1. amorphous TbN0.39O0.91/GaN stack: ML-r2SCAN with hybrid band edges (remark: a learned potential made the glass; this method failed a lab check; 4f levels left out) conduction-edge offset (barrier for electrons) 0.7 eV
2. Zr2CaO5 (Cmcm, #63), (010) face: ML-r²SCAN ionization potential (IP) 6.3 eV
3. amorphous Sn53W28Ge19 oxide: ML-r2SCAN+rVV10 (remark: a learned potential made the glass) Young modulus 76 GPa
4. ScK3Sb2O6 (P-3m1, #164), neutral vacant O site (Va(O)), in the oxygen-rich limit: ML-r²SCAN ΔE_f 4.3 eV
5. Ga3Te2S (Cm), (010) surface: ML-r2SCAN+rVV10 specific surface energy 0.6 J m-2
6. Pd2CaF6 (C2/c, #15): ML-r²SCAN predicted E_gap 1.2 eV
7. Al15Ti (P-6m2, #187): ML-r²SCAN predicted E_gap 0.0 eV
8. Ir2Au2Ge (Fdd2, #43): ML-r²SCAN shear elastic modulus 43 GPa
9. Hg2O4N (P21/c, #14), vacant Hg site (Va(Hg)): ML-HSE (remark: further charges may be stable) E(+1/0) - E_VBM 0.7 eV
10. Cr3Ta/amorphous Al2O3, with 7 O/nm² at the interface: ML-r²SCAN (remark: a learned potential made the glass; this method failed a lab check) effective gate work function φ_m,eff 4.7 eV
11. Co2La3Ge3 (Cmcm, #63): ML-r²SCAN E_form -0.6 eV/atom
12. Rh2F2Hg2Cd3 (Cmmm, #65): ML-GGA-PBEsol shear elastic modulus 27 GPa
13. Rb2Lu2S3O9F2 (Cm, #8), F antisite on the O site (F(O)): ML-r2SCAN with HSE06 band edges (remark: further charges may be stable) E(0/-1) - E_VBM 3.3 eV
14. amorphous Al58Hf30Sr12 oxide: ML-r2SCAN+rVV10 (remark: a learned potential made the glass) formation energy -3.4 eV/atom
15. SnCrLiS4 (Imma, #74): ML-HSE predicted E_gap 2.1 eV
16. Na2GeBrCl3 (Cm, #8): ML-r2SCAN+rVV10 shear elastic modulus 9 GPa